Estimated by a model fitted to DFT

Task: estimate the estimated HSE06 result for a complex of a Ba_Si substitution and a Na interstitial in silicon (remark: shallow levels aren't counted).
Answer: transition level above valence band (+2/+1) 0.06 eV

Q: What does surrogate HSE06 give for a Nb_Hf substitution next to a K_i interstitial in HfO2 (space group Pca21)?
A: The binding energy evaluated at the host's own trapped hole's level is 0.12 eV.